Values estimated by a neural network for real and hypothetical materials (not first-principles results)

Compound, Symmetry, Method, Remark, Result
Zn3Ni, "Pm-3m, no. 221", ML-r2SCAN meta-GGA, -, reflectivity at 633 nm 43.4 %
Ba6Po5O, "C2/m, no. 12", ML-r2SCAN+rVV10, -, 12 component of the elastic stiffness tensor in Voigt notation 18 GPa
NiLa2SrO5, "Immm, no. 71", ML-HSE06 hybrid DFT, -, birefringence 0.054
amorphous Al60Si21La19 oxide, -, ML-r2SCAN+rVV10, a learned potential made the glass, mean number of nearest neighbours around a cation 4.86
InGdO2, "P-1, no. 2", ML-r2SCAN meta-GGA, -, net magnetization 0.000 μB/atom
Li3AlO3, C2/m, ML-r2SCAN meta-GGA, -, 66 component of the elastic stiffness tensor in Voigt notation 53.7 GPa
MgBr2(0001) deposited on SrCl2(111), -, ML-r2SCAN+rVV10 with HSE06 band edges, -, conduction band lineup (MgBr2 measured from SrCl2) -1.14 eV
Bi4Co45Zr3Mg2Hf6, "R-3m, no. 166", ML-r2SCAN meta-GGA, -, reflectivity at 450 nm 55.5 %
Zr2Rh4Al2B, I4/mmm, ML-r2SCAN meta-GGA, -, reflectivity at 550 nm 48.8 %
NiBaSi2O6, "C2/c, no. 15", ML-r2SCAN+U shifted to the HSE06 gap, -, n(589 nm) 1.75
K2NiS2, Cm, ML-r2SCAN meta-GGA, -, vibrational free energy at 1000 K -394 meV per atom
Al2CuSe4, "I-4, no. 82", ML-r2SCAN+rVV10, -, logarithmic volume derivative of the magnetic moment 1.22